Estimates from a network trained on simulations:

Q: What does ML-r2SCAN+U+rVV10 give for the (401̄) face of K₂VBr₄Cl₂ (C2/m, #12)?
A: The ionization energy is 6.71 eV.

Task: estimate the ML-r2SCAN result for the (100) face of La₁₂B₃SbC₄ (P4mm, #99).
Answer: WF 2.50 eV

Task: estimate the ML-r2SCAN+U result for Hg₂PuF₈ (I4̄, #82) (at T = 300 K).
Answer: lattice thermal conductivity without isotope scattering 1.00 W/m-K

Q: What does ML-r2SCAN+rVV10 give for C₉H₁₁ClAgP₆ (P6₃/m, #176)?
A: The shear modulus is 7.7 GPa.